These calculated values have been blurred a little, so none is exact

{"formula": "baddeleyite-type HfO2", "case": "S occupying one O site and Ba substituting for Hf side by side", "xc": "approximate HSE06", "remark": "the host may rearrange around Ba_Hf(0)", "E_B (neutral) [eV]": 3.14}
{"formula": "zinc-blende GaAs", "case": "first-neighbour pair formed by a single Ga atom replacing As and the Cu-on-Ga substitution", "xc": "approximate HSE06", "remark": "Cu_Ga–Ga_As can rearrange into a lower defect", "binding energy when E_F lies at the conduction band's bottom [eV]": -0.45}
{"formula": "cubic Y2O3", "case": "nearest-neighbor pair of a Zr atom occupying an Y site and Al in place of one Y atom", "xc": "approximate HSE06", "complex binding energy, Al_Y(+1) + Zr_Y(+1) → Al_Y–Zr_Y(+2) [eV]": 0.52}
{"formula": "diamond-cubic Ge", "sg": "Fd-3m", "case": "V_Ge vacancy paired with a H_i interstitial", "xc": "approximate HSE06", "fixed-charge binding energy (q = 0) [eV]": 1.22}
{"formula": "wurtzite GaN", "case": "first-neighbour pair formed by substitutional Mg on the Ga site and a single B atom replacing Ga", "xc": "approximate HSE06", "pair binding energy (B_Ga(0) + Mg_Ga(-1) → B_Ga–Mg_Ga(-1)) [eV]": -0.26}
{"formula": "β-Ga2O3", "case": "S occupying one O site directly beside the O interstitial", "xc": "approximate HSE06", "defect-pair binding energy for S_O(0) + O_i(0) → S_O–O_i(0) [eV]": 1.65}
{"formula": "wurtzite AlN", "case": "scandium on the aluminum site paired with a missing aluminum atom", "xc": "approximate HSE06", "remark": "Sc_Al–v_Al can rearrange into a lower defect; v_Al can rearrange into a lower defect", "charge-conserving binding energy for Sc_Al(0) + v_Al(+1) → Sc_Al–v_Al(+1) [eV]": 0.02}
{"formula": "anatase (TiO2)", "case": "F on O's site next to Y on Ti's site", "xc": "approximate HSE06", "charge-conserving binding energy for F_O(+1) + Y_Ti(-1) → F_O–Y_Ti(0) [eV]": 0.22}
{"formula": "3C-SiC", "case": "complex of the C vacancy and a missing Si atom", "xc": "approximate HSE06", "remark": "v_Si can rearrange into a lower defect", "defect-pair binding energy for v_C(+1) + v_Si(-1) → v_C–v_Si(0) [eV]": 4.23}
{"formula": "monoclinic ZrO2", "case": "F interstitial beside Sr in place of one Zr atom", "xc": "approximate HSE06", "remark": "Sr_Zr–F_i can rearrange into a lower defect; F_i can rearrange into a lower defect", "binding energy (positive if they attract) (Sr_Zr(-2) + F_i(-1) → Sr_Zr–F_i(-3)) [eV]": 0.08}
{"formula": "alpha-quartz SiO2", "case": "complex of B in place of one Si atom and a F_i interstitial", "xc": "approximate HSE06", "remark": "B_Si–F_i(0) can rearrange into a lower defect; B_Si–F_i can rearrange into a lower defect; F_i can rearrange into a lower defect", "neutral complex dissociation energy [eV]": 2.31}
{"formula": "diamond", "case": "first-neighbour pair formed by an interstitial H atom and a single Al atom replacing C", "xc": "approximate HSE06", "binding energy of the -1 complex [eV]": -0.45}
{"formula": "wurtzite ZnO", "case": "one S atom in place of a host O atom paired with the V_Zn defect at nearest-neighbour distance", "xc": "approximate HSE06", "remark": "S_O–v_Zn can rearrange into a lower defect", "association energy for S_O(0) + v_Zn(-2) → S_O–v_Zn(-2) [eV]": 0.59}
{"formula": "fluorite CaF2", "case": "Na on Ca's site next to O on F's site", "xc": "approximate HSE06", "reaction energy gain for Na_Ca(-1) + O_F(0) → Na_Ca–O_F(-1) [eV]": -0.1}
{"formula": "α-Al2O3", "case": "first-neighbour pair formed by a single La atom replacing Al and Mg at a site normally held by Al", "xc": "approximate HSE06", "pair binding energy for a Fermi level at the conduction band's bottom [eV]": 0.19}
{"formula": "crystalline InGaZnO4, with Ga and Zn ordered in rows", "case": "complex of Li replacing a Zn atom and a Si atom occupying a Ga site", "xc": "approximate HSE06", "complex binding energy, Li_Zn(-1) + Si_Ga(+1) → Li_Zn–Si_Ga(0) [eV]": 0.56}
{"formula": "c-In2O3", "case": "Ge on the In sublattice as a nearest neighbour of a single Ge atom replacing In", "xc": "approximate HSE06", "defect-pair binding energy for Ge_In(+1) + Ge_In(+1) → Ge_In–Ge_In(+2) [eV]": -0.54}
{"formula": "Hf0.5Zr0.5O2 in hafnia's polar orthorhombic form, with Hf and Zr in alternate (001) planes", "case": "N substituting for O paired with Sc on the Hf site", "xc": "approximate HSE06", "binding energy (positive if they attract) (between neutral defects) [eV]": 1.18}
{"formula": "h-BN", "sg": "P63/mmc", "case": "B on N's site next to B on N's site", "xc": "approximate HSE06", "binding energy (positive if they attract) (B_N(-1) + B_N(0) → B_N–B_N(-1)) [eV]": 2.86}
{"formula": "β-Si3N4", "case": "first-neighbour pair formed by Hf on the Si sublattice and C on the Si sublattice", "xc": "approximate HSE06", "binding energy for C_Si(-2) + Hf_Si(0) → C_Si–Hf_Si(-2) [eV]": 2.05}
{"formula": "Si2N2O", "sg": "Cmc21", "case": "complex of substitutional Al on the Si sublattice and F in place of one O atom", "xc": "approximate HSE06", "binding energy of the 0 complex [eV]": 1.89}
{"formula": "tetragonal rutile SnO2", "case": "Al in place of one Sn atom paired with N replacing an O atom", "xc": "approximate HSE06", "remark": "the host may rearrange around Al_Sn–N_O(0)", "neutral complex dissociation energy [eV]": 0.25}
{"formula": "bulk 2H-MoS2", "case": "F on S's site next to Re on Mo's site", "xc": "approximate HSE06", "remark": "the donor level of Re_Mo is probably too deep", "neutral binding energy [eV]": 0.77}
{"formula": "zinc-blende InP", "case": "O_P-V_P pair", "xc": "approximate HSE06", "remark": "the host may rearrange around O_P–v_P(+2)", "binding energy (positive if they attract) (O_P(+1) + v_P(+1) → O_P–v_P(+2)) [eV]": 0.2}
{"formula": "rutile GeO2", "case": "V_O defect paired with the Si-on-Ge substitution at nearest-neighbour distance", "xc": "approximate HSE06", "binding energy in the neutral charge state [eV]": -0.49}
{"formula": "tetragonal SrTiO3", "sg": "I4/mcm", "case": "nearest-neighbour configuration of the Sc-on-Ti substitution and Sc at a site normally held by Ti", "xc": "approximate HSE06", "remark": "sensitive to the host's soft mode; the perfect host can distort, which the reference lacks", "fixed-charge binding energy (q = -2) [eV]": 0.06}
{"formula": "alpha-SnO", "sg": "P4/nmm", "case": "F substituting for O and F on the O sublattice on neighbouring sites", "xc": "approximate HSE06", "neutral-state association energy [eV]": -0.19}
{"formula": "zinc-blende CdTe", "case": "nearest-neighbor pair of a missing Te atom and Ag substituting for Cd", "xc": "approximate HSE06", "binding energy of the -1 complex [eV]": 0.43}
{"formula": "zinc-blende AlAs", "sg": "F-43m", "case": "O on As's site next to Si on Al's site", "xc": "approximate HSE06", "binding energy (positive if they attract) (O_As(+1) + Si_Al(+1) → O_As–Si_Al(+2)) [eV]": -0.76}
{"formula": "rhombohedral LaAlO3", "case": "substitutional F on the O sublattice paired with the La vacancy", "xc": "approximate HSE06", "binding energy of the complex formed via F_O(+1) + v_La(+1) → F_O–v_La(+2) [eV]": 0.21}
{"formula": "ZrSiO4", "sg": "I41/amd", "case": "P on the Si sublattice in the first coordination shell of interstitial H", "xc": "approximate HSE06", "E_B (neutral) [eV]": 2.62}
{"formula": "2H-WSe2", "sg": "P63/mmc", "case": "O at a site normally held by Se next to N at a site normally held by Se", "xc": "approximate HSE06", "binding energy with the Fermi level at the conduction band's bottom [eV]": -0.05}